# Surrogate-model predictions for known or invented materials

We ran ML-r²SCAN+rVV10 on Si24.4La6.2Hf3.8O65.6 glass (remark: a learned potential made the glass) and found that its material density is 3.78 g/cm3.